Predictions of a model fitted to DFT for possibly hypothetical materials (not simulated directly):

According to ML-r2SCAN+rVV10, amorphous Hf62Ga25La8Cu5 oxide (remark: a learned potential made the glass) has a formation energy relative to the pure elements of -3.28 eV/atom.
At the ML-r2SCAN+rVV10 level, a-Si0.88La0.12O1.56N0.25 (remark: a learned potential made the glass) shows a formation energy relative to the pure elements of -2.75 eV/atom.